Estimates from a network trained on simulations for known or invented materials (not simulated directly):

compound; symmetry; theory; resistivity–mean free path product (ρλ) [×10⁻¹⁶ Ω m²]
ordered W0.5Mo0.5Ni7; #123; ML-r²SCAN; 17
SrCrPtO5; #156; ML-r²SCAN; 80